Mn4InAlC2 (P-6m2), neutral C vacancy, C-rich by ML-r2SCAN meta-GGA -> formation energy E_f 0.62 eV
triclinic LaMgZnNbN4 (P-1), neutral N vacancy (V_N), in the nitrogen-rich limit by ML-r2SCAN+rVV10 -> formation energy E_f 3.12 eV
monoclinic Sr9In2Si6B3N19 (Cc), neutral N vacancy (V_N), in the nitrogen-rich limit by ML-r2SCAN meta-GGA -> formation energy E_f 2.46 eV
tetragonal Sr2CaYRh2 (P42/nmc), neutral Sr vacancy (V_Sr), in the strontium-rich limit by ML-r2SCAN meta-GGA -> formation energy E_f 1.71 eV
GaZrN2 (R-3m), neutral Ga vacancy, Ga-rich by ML-r2SCAN meta-GGA -> formation energy E_f -0.72 eV
triclinic ordered TiGe0.125Si0.875 (P-1), neutral Ge vacancy (V_Ge), in the germanium-rich limit by ML-r2SCAN meta-GGA -> formation energy E_f 2.41 eV
monoclinic Ni2Co(PO4)2 (P21), neutral Co vacancy (V_Co), in the cobalt-rich limit by ML-r2SCAN meta-GGA -> formation energy E_f 4.55 eV
monoclinic Fr3BSb2 (C2/c), neutral B vacancy (V_B), in the boron-rich limit by ML-r2SCAN+rVV10 -> formation energy E_f 0.88 eV